Properties predicted by machine learning for possibly hypothetical materials.

compound	symmetry	system	functional	remark	transition level ε(0/-) measured from the VBM [eV]
Hf2N2S	No. 164	vanadium incorporated on the Hf sublattice	ML-DD-RSH-CAM	further charges may be stable	0.89
BaZnF4	Cmc21	S on F's site	ML-r2SCAN with HSE06 band edges	further charges may be stable	2.93
chalcopyrite CuBTe2	-	point defect Te_B	ML-HSE06	further charges may be stable	0.72
CsBSe3	P21/c	interstitial Se	ML-HSE06	further charges may be stable	1.80
OsMg2Li3O6	No. 12	point defect Li_Mg	ML-r2SCAN with HSE06 band edges	further charges may be stable	0.86
Si3P4	P-43m	O on P's site	ML-DD-RSH-CAM	further charges may be stable	0.90
ZnCa2N2	No. 139	point defect Mn_Zn	ML-r2SCAN with HSE06 band edges	further charges may be stable	1.13
NaKPo	No. 62	point defect V_Na	ML-DD-RSH-CAM	further charges may be stable	0.63
potassium metatitanate	No. 63	point defect Mn_Ti	ML-HSE06	further charges may be stable	2.98
K3Ge(OH)S3·H2O	No. 2	point defect Ga_Ge	ML-r2SCAN with HSE06 band edges	further charges may be stable	1.45
Al3O3N	No. 166	point defect Mg_Al	ML-r2SCAN with HSE06 band edges	further charges may be stable	1.31
iridium disulfide	No. 62	point defect N_S	ML-HSE06	further charges may be stable	0.11
tetragonal erbium phosphate	-	point defect Al_Er	ML-DD-RSH-CAM	further charges may be stable; 4f levels left out	7.47
VNbO5	No. 12	point defect C_O	ML-r2SCAN with HSE06 band edges	further charges may be stable	2.70
Ba3Sc4O9	R-3m	Co on Sc's site	ML-r2SCAN with HSE06 band edges	further charges may be stable	2.32
AlGaF6	No. 148	point defect Zr_Al	ML-HSE06	further charges may be stable	8.38